# Estimates from a network trained on simulations for materials that may not exist

formula & space group & theory & remark & result \\
\hline
MgZrSb2O8 & P2, No. 3 & ML-DFT-HSE06 & - & estimated band gap 4.38 eV \\
Pd3P/AlGaN2(000-1) metal-semiconductor junction & - & ML-r²SCAN with HSE06 band edges & this method failed a lab check & n-type Schottky barrier 2.58 eV \\